Surrogate-model predictions

ML-r2SCAN+rVV10 run on Pm-3m NbRh3(100) on I41/a HfGeO4(001) (remark: this method failed a lab check: work of separation) finished: work of separation per unit area = 2.1 J m⁻²
ML-r2SCAN+rVV10 run on HfRu(110) (Pm-3m)/Cu(100) (Fm-3m) finished: work of separation per unit area = 3.6 J m⁻²
ML-r2SCAN+rVV10 run on Ru₄Si₃(001) (Pnma)/CoS₂(100) (Pa-3) finished: work of separation per unit area = 2.3 J m⁻²
ML-r2SCAN+rVV10 run on Al3Sc(111) on RuO2(110) (rutile structure) (remark: this method has passed no lab check, and failed one on pairs that react) finished: interface separation energy = 4.2 J m⁻²
ML-r2SCAN+rVV10 run on LiZnN(110) (F-43m)/LuN(100) (Fm-3m) finished: work of separation per unit area = 2 J m⁻²
ML-r2SCAN+rVV10 run on Na(110)/rock salt-type KCl(001) (remark: this method failed a lab check: a work of adhesion's change between two substrates) finished: interface separation energy = 0.2 J m⁻²
ML-r2SCAN+rVV10 run on In(101)/MnP-type IrSi(011) (remark: this method has passed no lab check, and failed one on pairs that react) finished: interface separation energy = 1.9 J m⁻²
ML-r2SCAN+rVV10 run on TiGa₃(112) (I4/mmm)/Y₂C(0001) (R-3m) finished: work of separation per unit area = 2.5 J m⁻²
ML-r2SCAN+rVV10 run on Mo₃Si(100) (Pm-3n)/Nb₅Se₄(110) (I4/m) finished: work of separation per unit area = 2.1 J m⁻²
ML-r2SCAN+rVV10 run on LaAlO₃(10-14) (R-3c)/SrMnO₃(110) (Pm-3m) finished: work of separation per unit area = 3.6 J m⁻²
ML-r2SCAN+rVV10 run on Mo(110) (Im-3m)/TeO₃(01-12) (R-3c) (remark: this method failed a lab check: work of separation) finished: work of separation per unit area = 6.8 J m⁻²
ML-r2SCAN+rVV10 run on MnGa(001) (P4/mmm)/Co(0001) (P6₃/mmc) finished: work of separation per unit area = 4.6 J m⁻²
ML-r2SCAN+rVV10 run on PrHg(110) (Pm-3m)/Nd(0001) (P6₃/mmc) finished: work of separation per unit area = 1.8 J m⁻²
ML-r2SCAN+rVV10 run on C2/c Ba2ZnO3(001) on Pm-3m RbAu(100) finished: work of separation per unit area = 0.7 J m⁻²
ML-r2SCAN+rVV10 run on Pd₄S(110) (P-42₁c)/NbAu₂(10-10) (P6/mmm) finished: work of separation per unit area = 5.2 J m⁻²
ML-r2SCAN+rVV10 run on Ima2 Ca2Al2O5(010) on Pnma YAlO3(001) finished: work of separation per unit area = 3 J m⁻²
ML-r2SCAN+rVV10 run on Pm-3m CoGa(110) on Fm-3m YP(100) finished: work of separation per unit area = 1.7 J m⁻²
ML-r2SCAN+rVV10 run on FeAl₃Si₂(100) (Pbcn)/HfSiO₄(110) (I4₁/amd) (remark: this method failed a lab check: work of separation) finished: work of separation per unit area = 1.3 J m⁻²
ML-r2SCAN+rVV10 run on P63/mmc V2AlC(0001) on Pm-3m ScPd3(111) finished: work of separation per unit area = 4.7 J m⁻²
ML-r2SCAN+rVV10 run on Mo₂C(101) (Pbcn)/Na(110) (Im-3m) finished: work of separation per unit area = 1.4 J m⁻²
ML-r2SCAN+rVV10 run on Pbam Y4C5(010) on Fm-3m NiSi2(111) finished: work of separation per unit area = 3.2 J m⁻²
ML-r2SCAN+rVV10 run on Cmcm LaRh(010) on Fm-3m VN(100) finished: work of separation per unit area = 1.9 J m⁻²
ML-r2SCAN+rVV10 run on Tb(10-10) (P6₃/mmc)/LuMg(100) (Pm-3m) finished: work of separation per unit area = 2.1 J m⁻²
ML-r2SCAN+rVV10 run on TiB₂(10-12) (P6/mmm)/Mo₂N(001) (I4₁/amd) finished: work of separation per unit area = 4.6 J m⁻²